# Predictions of a model fitted to DFT for materials that may not exist (not first-principles results)

PbBr2 (2L) by ML-r2SCAN+rVV10 (remark: this method failed a lab check) => work of separation 0.200 J/m²
CrP2As7 (2L) by ML-r2SCAN+rVV10 (remark: this method failed a lab check) => work of separation 0.325 J/m²
LiSnAsO3F(OH) (2L) by ML-r2SCAN+rVV10 (remark: this method failed a lab check) => work of separation 0.521 J/m²
ScI3 (2L) by ML-r2SCAN+rVV10 (remark: this method failed a lab check) => work of separation 0.188 J/m²
P2S3 (2L) by ML-r2SCAN+rVV10 (remark: this method failed a lab check) => work of separation 0.231 J/m²
bilayer NbSeS by ML-r2SCAN+rVV10 (remark: this method failed a lab check) => work of separation 0.370 J/m²
Nb2AgCd4 (2L) by ML-r2SCAN+rVV10 (remark: this method failed a lab check) => work of separation 0.420 J/m²
CeBr2 (2L) by ML-r2SCAN+rVV10 (remark: this method failed a lab check) => work of separation 0.203 J/m²
bilayer ZrSiTe4 by ML-r2SCAN+rVV10 (remark: this method failed a lab check) => work of separation 0.338 J/m²
Na3TeO3(OH) (2L) by ML-r2SCAN+rVV10 (remark: this method failed a lab check) => work of separation 0.332 J/m²
Zn3Si4O10(OH)2 (2L) by ML-r2SCAN+rVV10 (remark: this method failed a lab check) => work of separation 0.271 J/m²
MnBi2Se4 (2L) by ML-r2SCAN+rVV10 (remark: this method failed a lab check) => work of separation 0.296 J/m²
YPS4 (2L) by ML-r2SCAN+rVV10 (remark: this method failed a lab check) => work of separation 0.217 J/m²
VI2 (2L) by ML-r2SCAN+rVV10 (remark: this method failed a lab check) => work of separation 0.206 J/m²
CdPb2O2Cl2 (2L) by ML-r2SCAN+rVV10 (remark: this method failed a lab check) => work of separation 0.358 J/m²
CrBr3 (2L) by ML-r2SCAN+rVV10 (remark: this method failed a lab check) => work of separation 0.202 J/m²
ZnTeO3(H2O) (2L) by ML-r2SCAN+rVV10 (remark: this method failed a lab check) => work of separation 0.382 J/m²
TiPI (2L) by ML-r2SCAN+rVV10 (remark: this method failed a lab check) => work of separation 0.303 J/m²
LaBrS (2L) by ML-r2SCAN+rVV10 (remark: this method failed a lab check) => work of separation 0.290 J/m²
bilayer FeCoTe4 by ML-r2SCAN+rVV10 (remark: this method failed a lab check) => work of separation 0.566 J/m²
Au2S3Ge10 (2L) by ML-r2SCAN+rVV10 (remark: this method failed a lab check) => work of separation 0.398 J/m²
HfTiSe4 (2L) by ML-r2SCAN+rVV10 (remark: this method failed a lab check) => work of separation 0.306 J/m²
CoNiS4 (2L) by ML-r2SCAN+rVV10 (remark: this method failed a lab check) => work of separation 0.791 J/m²
V3ZrS8 (2L) by ML-r2SCAN+rVV10 (remark: this method failed a lab check) => work of separation 0.338 J/m²